Estimated by a model fitted to DFT

Formula, Method, Remark, Work of separation W_sep [J/m2]
MoP (0001) (P-6m2) on top of Bi₂GeTe₄ (0001) (R-3m), ML-r²SCAN+rVV10, this method failed a lab check: work of separation, 2.74
LaMg (100) (Pm-3m) on top of Tc (0001) (P6₃/mmc), ML-r²SCAN+rVV10, -, 2.95
NbP (103) (I4₁md) on top of Ti₂GaN (0001) (P6₃/mmc), ML-r²SCAN+rVV10, -, 4.39
rhombohedral oxyfluoride-type YOF (0001) covered by Re (0001), ML-r²SCAN+rVV10, this method failed a lab check: a work of adhesion's change between two substrates, 0.54